ML-r2SCAN with HSE06 band edges gives the O(i) defect in C8H6CdClN3O3S (P21) (remark: further charges may be stable) an E(0/-1) - E_VBM of 2.6 eV.
ML-HSE06 gives the Li(Ca) defect in CaBaO2 (Pnma) (remark: further charges may be stable) an E(0/-1) - E_VBM of 0.6 eV.
ML-r2SCAN+rVV10 with HSE06 band edges predicts that Cu on Ge's site in CuAlGeSe4 (I-4) (remark: further charges may be stable) has an E(0/-1) - E_VBM of 0.8 eV.
ML-r2SCAN with HSE06 band edges predicts that the V(S) defect in diarsenic pentasulfide (As2S5) (Fdd2) (remark: further charges may be stable) has an E(0/-1) - E_VBM of 2.4 eV.
ML-HSE06 predicts that the Cl(O) defect in sodium orthotantalate (Na3TaO4) (P3m1) (remark: further charges may be stable) has an E(0/-1) - E_VBM of 5.2 eV.
ML-r2SCAN with HSE06 band edges predicts that the Be(Al) defect in aluminum(III) oxide (Al2O3) (R-3c) (remark: further charges may be stable) has an E(0/-1) - E_VBM of 1.9 eV.
ML-HSE06 predicts that N on Te's site in WTe2 (P63/mmc) (remark: further charges may be stable) has an E(0/-1) - E_VBM of 0.5 eV.
ML-r2SCAN+rVV10 with HSE06 band edges gives the S(Mn) defect in MnMg4TeS3O3 (P21) (remark: further charges may be stable) an E(0/-1) - E_VBM of 1.4 eV.
ML-HSE06 predicts that Li vacancy in LiP3 (I212121) (remark: further charges may be stable) has an E(0/-1) - E_VBM of 0.1 eV.
ML-DD-RSH-CAM predicts that Rh on Sr's site in SrCa4O5 (C2/m) (remark: further charges may be stable) has an E(0/-1) - E_VBM of 5.2 eV.
ML-r2SCAN with HSE06 band edges predicts that a potassium substitutional on thulium in BaTm2O4 (No. 63) (remark: further charges may be stable; 4f levels left out) has an E(0/-1) - E_VBM of 0.9 eV.
ML-r2SCAN+rVV10 with HSE06 band edges gives the N(S) defect in CuNa2SbS4 (I-4) (remark: further charges may be stable) an E(0/-1) - E_VBM of 1.1 eV.
ML-r2SCAN+rVV10 with HSE06 band edges gives Li on Hg's site in HgZn2Se3 (Cc) (remark: further charges may be stable) an E(0/-1) - E_VBM of 0.0 eV.
ML-HSE06 predicts that the N(O) defect in NbBiNa2O6 (P21/c) (remark: further charges may be stable) has an E(0/-1) - E_VBM of 2.0 eV.
ML-HSE06 predicts that Li on Sr's site in Sr2SiO4 (P21/c) (remark: further charges may be stable) has an E(0/-1) - E_VBM of 0.8 eV.
ML-r2SCAN with HSE06 band edges predicts that the V(Al) defect in Al3ZnO5 (C2/c) (remark: further charges may be stable) has an E(0/-1) - E_VBM of 0.5 eV.
ML-DD-RSH-CAM gives the Fe(Sr) defect in GaSr2SiP (P21/m) (remark: further charges may be stable) an E(0/-1) - E_VBM of 0.6 eV.
ML-r2SCAN+rVV10 with HSE06 band edges predicts that the V(K) defect in PaCaK2Se4 (P2/m) (remark: further charges may be stable) has an E(0/-1) - E_VBM of 0.6 eV.
ML-DD-RSH-CAM gives the Li(Zn) defect in WZnN2 (P63/mmc) (remark: further charges may be stable) an E(0/-1) - E_VBM of 0.0 eV.
ML-r2SCAN with HSE06 band edges predicts that As on S's site in Sc2O2S (P63/mmc) (remark: further charges may be stable) has an E(0/-1) - E_VBM of 1.3 eV.
ML-DD-RSH-CAM predicts that interstitial O in Cu(NH3)GeO3 (Pna21) (remark: further charges may be stable) has an E(0/-1) - E_VBM of 3.9 eV.
ML-r2SCAN with HSE06 band edges gives the S(As) defect in AlGa7As8 (F-43m) (remark: further charges may be stable) an E(0/-1) - E_VBM of 1.7 eV.
ML-r2SCAN with HSE06 band edges gives interstitial N in Mg4P6ON12 (I-43m) (remark: further charges may be stable) an E(0/-1) - E_VBM of 3.0 eV.
ML-r2SCAN+rVV10 with HSE06 band edges predicts that the N(Te) defect in ZnCuAgSiTe4 (I-4) (remark: further charges may be stable) has an E(0/-1) - E_VBM of 0.0 eV.
ML-r2SCAN with HSE06 band edges gives the Sn(In) defect in praseodymium indate perovskite (remark: further charges may be stable; 4f levels left out) an E(0/-1) - E_VBM of 4.1 eV.
ML-DD-RSH-CAM predicts that As vacancy in LiMn2CuAs2 (P-4m2) (remark: further charges may be stable) has an E(0/-1) - E_VBM of 0.8 eV.
ML-HSE06 predicts that C on P's site in HgPbP14 (Pnma) (remark: further charges may be stable) has an E(0/-1) - E_VBM of 0.6 eV.
ML-HSE06 gives the Mo(Ta) defect in TaBaF7 (Pa-3) (remark: further charges may be stable) an E(0/-1) - E_VBM of 5.3 eV.
ML-HSE06 gives the Be(i) defect in Be2CdS3 (Fdd2) (remark: further charges may be stable) an E(0/-1) - E_VBM of 3.4 eV.
ML-DD-RSH-CAM predicts that Te vacancy in Mg4TeSeO2 (P213) (remark: further charges may be stable) has an E(0/-1) - E_VBM of 3.4 eV.
ML-r2SCAN with HSE06 band edges gives the N(O) defect in Sc4Ba3O9 (R-3m) (remark: further charges may be stable) an E(0/-1) - E_VBM of 1.8 eV.
ML-DD-RSH-CAM gives the Mn(Ga) defect in silver gallium disulfide (AgGaS2) (I-42d) (remark: further charges may be stable) an E(0/-1) - E_VBM of 0.6 eV.